Output of a DFT surrogate (not simulated directly)

At the ML-r2SCAN+rVV10 with HSE06 band edges level, the In (101)/valentinite-type Sb2O3 (100) interface shows an E_c − E_F at the interface of 0.96 eV.
At the ML-r²SCAN level, Cs6Li3ScGa2F18 (Fm-3m) shows an electron band mass of 3.3 mₑ.
According to ML-r²SCAN, Sr2MgMoO6 (C2/m) has a static dielectric constant ε_0 of 23.7.
At the ML-r²SCAN level, the Cu2Sb/InAlAs2 (001) metal-semiconductor junction shows an interfacial energy σ of 0.62 J m⁻².